Estimates, from a fitted model

# ML-estimated a lattice parameter [Angstrom]; ML-estimated bulk modulus [GPa]; ML-estimated total thermal conductivity [W m⁻¹ K⁻¹]
intermetallic LaFe₂.₆Ni₂.₄ [P6/mmm], 5.261, 102, 17.3
intermetallic Hg₃Pb [Pm-3n], 5.860, 36.1, 15.8
La3P2Ga3O12 [Ia-3d], 10.98, 114, 2.27
TbNaSb2 [P4/nmm], 4.310, 43.7, 12.7
Cs2RbEuBr6 [Fm-3m], 11.75, 13.3, 0.74
intermetallic Ni₀.₁Pt₀.₉ [Fm-3m], 6.52, 280, 53
Ca0.52Yb0.1Er0.015F2.48 [Fm-3m], 8.01, 30.9, 1.71
Zr4N3 [R-3m], 3.584, 206, 20.6